Rh<sub>3</sub>BeGe<sub>4</sub> [Pm, #6] by ML-DFT (r2SCAN) -> elastic tensor component C<sub>33</sub> 254 GPa
Zr<sub>4</sub>ScCo<sub>3</sub>Si<sub>4</sub>Ni<sub>2</sub> [P2/m, #10] by ML-DFT (r2SCAN) -> elastic tensor component C<sub>33</sub> 246 GPa
YPd<sub>3</sub>Sn<sub>2</sub> [P4/nmm, #129] by ML-DFT (r2SCAN) -> elastic tensor component C<sub>33</sub> 146 GPa
Nb<sub>3</sub>WSe<sub>2</sub>S<sub>6</sub> [Imm2, #44] by ML-r2SCAN+rVV10 -> elastic tensor component C<sub>33</sub> 60 GPa
Ba<sub>5</sub>Ta<sub>2</sub>O<sub>10</sub> [C2, #5] by ML-DFT (r2SCAN) -> elastic tensor component C<sub>33</sub> 130 GPa
Ba<sub>2</sub>CaCu<sub>6</sub>Ge<sub>2</sub>P<sub>3</sub> [C2/m, #12] by ML-DFT (r2SCAN) -> elastic tensor component C<sub>33</sub> 107 GPa
NiPdSn<sub>2</sub> [Cmcm, #63] by ML-DFT (r2SCAN) -> elastic tensor component C<sub>33</sub> 180 GPa
Th<sub>3</sub>Ta<sub>8</sub>Ga<sub>24</sub>Fe<sub>4</sub> [P-1, #2] by ML-DFT (r2SCAN) -> elastic tensor component C<sub>33</sub> 233 GPa
Mg2VGa [P63/mmc] by ML-DFT (r2SCAN) -> elastic tensor component C<sub>33</sub> 124 GPa
Sc4NbNi4Sb4 [I4/m] by ML-DFT (r2SCAN) -> elastic tensor component C<sub>33</sub> 205 GPa
Ba5CaZnPdAu [I4/mmm] by ML-r2SCAN+rVV10 -> elastic tensor component C<sub>33</sub> 32 GPa
Tl<sub>4</sub>GaH<sub>11</sub>C<sub>12</sub>O<sub>10</sub> [P-1, #2] by ML-r2SCAN+rVV10 -> elastic tensor component C<sub>33</sub> 27 GPa